Estimated by a model fitted to DFT

{"compound": "I41/a CaMoO4(001) on Pbca HfO2(001)", "method": "ML-r²SCAN+rVV10", "ideal work of separation [J/m^2]": 1.57}